ML-HSE gives the (100) facet of monoclinic BaSr4O7 in C2/c, no. 15 (from the bulk band edges) an ionization potential (IP) of 4.41 eV.
ML-HSE predicts that the (001) facet of orthorhombic Ca2AsF in Cmce, no. 64 (from the bulk band edges) has an ionization potential (IP) of 3.29 eV.
ML-r²SCAN predicts that the (01-12) facet of β-Ca3N2 (from the bulk band edges) has an ionization potential (IP) of 3.18 eV.
ML-r2SCAN+rVV10 gives the (130) facet of orthorhombic BaSc2Se4 in Cmcm, no. 63 (from the bulk band edges) an ionization potential (IP) of 4.70 eV.
ML-r²SCAN predicts that the (10-11) facet of rhombohedral MgB9N in R-3m, no. 166 (from the bulk band edges) has an ionization potential (IP) of 5.08 eV.
ML-r2SCAN+rVV10 predicts that the (010) facet of triclinic C12H13N7O3 in P-1, no. 2 (from the bulk band edges) has an ionization potential (IP) of 5.64 eV.
ML-r2SCAN+U+rVV10 gives the (001) facet of triclinic CsTiBr3 in P-1, no. 2 (from the bulk band edges) an ionization potential (IP) of 3.96 eV.
ML-r²SCAN predicts that the (100) facet of monoclinic LiInO(SO4) in C2/c, no. 15 (from the bulk band edges) has an ionization potential (IP) of 7.46 eV.
ML-HSE gives the (001) facet of monoclinic CsCrF4 in P21/c, no. 14 (from the bulk band edges) an ionization potential (IP) of 6.54 eV.
ML-r2SCAN+rVV10 gives the (210) facet of cubic Rb3CuO in Pm-3m, no. 221 (from the bulk band edges) an ionization potential (IP) of 2.14 eV.
ML-HSE gives the (010) surface of Y4Ge3O12 in P-1 (from the bulk band edges) an ionization potential (IP) of 7.68 eV.
ML-r2SCAN+U gives the (001) facet of monoclinic Yb3RuO5(OH)3 in P21/m, no. 11 (from the bulk band edges) an ionization potential (IP) of 4.45 eV.